Rough figures, taken from calculations and perturbed at random.

Modelling Cl in an interfacial interstitial site of the Si0.5Ge0.5/Si(001) heterostructure (1.69 × 10¹⁴ atoms per square centimeter) (remark: the alloy is an ordered stand-in) with approximate HSE, one finds that the interfacial segregation energy relative to bulk Si0.5Ge0.5 is -0.02 eV.
Approximate r²SCAN predicts the free energy of solute segregation to grain boundaries for the Mo(Sr) alloy at 800 K to be -2.32 eV.
The metastable (-/0) thermodynamic transition level above the valence band edge for N on As's site next to a vacancy of As in zinc-blende GaAs (F-43m) (remark: N_As–v_As can rearrange into a lower defect), according to approximate HSE, is about 0.76 eV.
The approximate r²SCAN+rVV10 with HSE06 band edges value of the CBO (Mg(OH)2 − SnSb2Te4) for Mg(OH)2 on SnSb2Te4 is about 3.34 eV.
For Ti migration by the vacancy mechanism in Ni (Fm-3m, fcc, on Ni's site, paired with a vacancy of Ni), the approximate r²SCAN vacancy–solute binding energy (positive values indicate attraction) is 0.13 eV.
Approximate PBE0 puts the (-/0) thermodynamic transition level above the valence band edge for a F–Ti defect pair (F_O–Ti_Zr) in monoclinic zirconium oxide at about 5.1 eV.
Evaluating the upper bound on the 3D migration barrier for Zn_i diffusion in lanthanum(III) oxide (P-3m1, hexagonal, q=+2) (remark: The lowest form's or the saddle's largest moves, in the smaller cell and then in HSE06, add up to over 0.8 Å, so HSE06's value is less sure) with approximate r²SCAN gives 1.74 eV.
The approximate HSE prediction for the migration barrier in the (1 0 0) plane of v_O-mediated S_O diffusion in hafnium dioxide (P21/c, monoclinic, q=+2) is about 2.4 eV.
Entry for the junction between In0.4375Ga0.5625As0.0625P0.9375 and InAlAs (6.25% In), pseudomorphic on GaAs(001): approximate HSE06 with spin–orbit coupling CBO (In0.0625Al0.9375As − In0.4375Ga0.5625As0.0625P0.9375) = about -0.1 eV.
The table lists the approximate HSE E_bind for neutral defects (positive = bound) for a Si–Ti defect pair (Si_Ga–Ti_Ga) in monoclinic gallia as 0.23 eV.
Property: (2-/-) thermodynamic transition level above the valence band edge; system: a vacancy–H defect pair (v_Ga–H_i) in zinc blende gallium(III) arsenide (F-43m) (remark: v_Ga–H_i can rearrange into a lower defect); approximate HSE value: about 0.7 eV.
